Machine-learning estimates for possibly hypothetical materials (not simulated directly):

Q: What does ML-r2SCAN+rVV10 give for La2SbTePt4 [P-3m1, No. 164]?
A: The transverse wave speed cT is 1.5 km/s.

Q: What does ML-DFT (r2SCAN) give for Sc2GeN [R-3m, No. 166]?
A: The transverse wave speed cT is 4.1 km/s.